Compound	Functional	Remark	ΔE_form [eV/atom]
amorphous Si94Zr6 oxynitride with 17% N	ML-r2SCAN+rVV10	a learned potential made the glass	-2.61
lanthanum titanium calcium tungsten oxide glass (La0.28Ti0.26Ca0.25W0.21O1.82)	ML-r2SCAN+rVV10	a learned potential made the glass	-3.23
calcium aluminum oxide glass (Ca0.5Al0.5O1.25)	ML-r2SCAN+rVV10	a learned potential made the glass	-3.25
amorphous C36B34Si5N25 at 3.048 g/cm³	ML-r2SCAN+rVV10	a learned potential made the glass	-0.10
silicon germanium aluminum oxide glass (Si0.61Ge0.2Al0.19O1.905)	ML-r2SCAN+rVV10	a learned potential made the glass	-2.73
amorphous Zn42In31Sn27 oxide	ML-r2SCAN+rVV10	a learned potential made the glass	-1.69
Fe-Si-P glass (21 at.% Si and 14 at.% P, balance Fe)	ML-r2SCAN meta-GGA	a learned potential made the glass	-0.14
La-B glass (42 at.% B, balance La, density 2.994 g/cm³)	ML-r2SCAN+rVV10	a learned potential made the glass	0.06
Si29.5Y5.2Mg2.2O51.1N12 glass	ML-r2SCAN+rVV10	a learned potential made the glass	-2.68
amorphous Si63B23Mo14 oxynitride with 56% N	ML-r2SCAN+rVV10	a learned potential made the glass	-1.69
Se-As-Sn glass (24 at.% As and 20 at.% Sn, balance Se)	ML-r2SCAN+rVV10	a learned potential made the glass	-0.16
aluminum magnesium oxide glass (Al0.72Mg0.28O1.36)	ML-r2SCAN+rVV10	a learned potential made the glass	-3.16
Zr15.5La11.4Hf9.4Mg4.5O35.6N23.7 glass	ML-r2SCAN+rVV10	a learned potential made the glass	-2.78
boron germanium silicon oxide glass (B0.65Ge0.32Si0.03O1.675)	ML-r2SCAN+rVV10	a learned potential made the glass	-2.25
Si27.7Ba8.4La3.4Al2.5O29N29 glass	ML-r2SCAN+rVV10	a learned potential made the glass	-2.17
zinc germanium tungsten tin oxide glass (Zn0.36Ge0.35W0.21Sn0.08O1.85)	ML-r2SCAN+rVV10	a learned potential made the glass	-1.84